{"formula": "Ag(001) on top of orthorhombic perovskite-type YAlO₃(001)", "xc": "ML-r²SCAN+rVV10", "remark": "this method failed a lab check", "ideal work of separation [J/m²]": 0.90}
{"formula": "amorphous GaScO3 on monolayer MoS2", "xc": "ML-r²SCAN with hybrid band edges", "remark": "a learned potential made the glass; this method failed a lab check", "CBO (barrier for electrons) [eV]": 1.72}
{"formula": "Cs2Cu(H2P2O7)2·2H2O", "sg": "P-1", "case": "(001) surface, from the bulk band edges", "xc": "ML-HSE06 hybrid DFT", "IP [eV]": 7.68}
{"formula": "K-doped hcp-Co at 650 K", "xc": "ML-r2SCAN meta-GGA", "Gibbs energy of GB segregation [eV]": -1.74}
{"formula": "ordered GaAs₀.₈P₀.₂", "sg": "P4̄m2, tetragonal", "xc": "ML-r²SCAN+rVV10", "G-modulus [GPa]": 50}
{"formula": "Ga₇MoSi₈O₂₈", "sg": "P1, triclinic", "xc": "ML-r²SCANh", "E_f [eV/atom]": -2.56}
{"formula": "In0.25Ga0.75As/In0.25Ga0.75As0.625P0.375 on Ge(110)", "xc": "ML-HSE06+SOC", "remark": "this method failed a lab check", "band offset CBM(In₀.₂₅Ga₀.₇₅As₀.₆₂₅P₀.₃₇₅) − CBM(In₀.₂₅Ga₀.₇₅As) [eV]": 0.17}
{"formula": "ScVP", "sg": "Pnma", "xc": "ML-r2SCAN meta-GGA", "resistivity ρ at 300 K [μΩ-cm]": 49}